Estimated by a model fitted to DFT

Q: What does estimated HSE06 hybrid DFT give for Mn_{Al}-Cl_{O} in corundum (aluminium oxide) (remark: shallow levels aren't counted)?
A: The charge-state transition level (+3/+2) referenced to the VBM is 0.31 eV.

Task: estimate the ML-HSE06 hybrid DFT result for C_{i}-C_{O} in monoclinic gallia.
Answer: pair binding energy (Fermi level at the conduction band minimum, positive = bound) 1.81 eV